Estimated by a model fitted to DFT

* P6/mmm AlB2(10-11)/R-3m NaRhO2(0001) junction: estimated r2SCAN+rVV10 (remark: this method failed a lab check: work of separation) separation work 0.8 J/m2
* R-3m Sb(0001) on I4/mmm Ba2PbO4(110): estimated r2SCAN+rVV10 (remark: this method failed a lab check: work of separation) separation work 0.64 J/m2
* Zr(0001) bonded to C(110) (diamond type): estimated r2SCAN+rVV10 (remark: this method failed its lab check) ideal work of separation (W_sep) 5.66 J/m2
* I41/amd BaCu2O2(001)/F-43m CdS(100) junction: estimated r2SCAN+rVV10 separation work 1.44 J/m2
* In(101) on IrSi(011) (MnP structure): estimated r2SCAN+rVV10 (remark: this method has passed no lab check, and failed one on pairs that react) ideal work of separation (W_sep) 1.87 J/m2
* Pd(001) bonded to rhenium diboride-structured ReB2(11−20): estimated r2SCAN+rVV10 (remark: this method has passed no lab check, and failed one on pairs that react) ideal work of separation (W_sep) 4.65 J/m2
* Fm-3m RbBr(110)/Pm-3m Ca3PN(110) junction: estimated r2SCAN+rVV10 separation work 0.61 J/m2
* P63mc CuI(10-10)/Fd-3m ZnAl2S4(111) junction: estimated r2SCAN+rVV10 separation work 0.74 J/m2
* Fm-3m Cu(111)/Fm-3m Xe(100) junction: estimated r2SCAN+rVV10 (remark: this method failed a lab check: work of separation) separation work 0.25 J/m2
* Pm-3m TmAu(111)/P63/mmc Sr(0001) junction: estimated r2SCAN+rVV10 separation work 1.69 J/m2
* P4/mcc TaTe4(110)/P21/m TiS3(10-1) junction: estimated r2SCAN+rVV10 (remark: this method failed a lab check: work of separation) separation work 0.27 J/m2
* Pm-3m SmRh(111)/R-3m Y2C(0001) junction: estimated r2SCAN+rVV10 separation work 2.74 J/m2